Machine-learning estimates, not calculations

formula & system & method & result \\
\hline
β-Ga2O3 & Hf_Ga-F_i complex & estimated HSE06 & binding energy at E_F = the host's own trapped hole's level 0.09 eV \\
diamond cubic Si & Ag-on-Si substitution with substitutional Au on the Si site as its nearest neighbour & ML-estimated HSE06 & defect-pair binding energy for Ag_Si(0) + Au_Si(0) → Ag_Si–Au_Si(0) 1.72 eV \\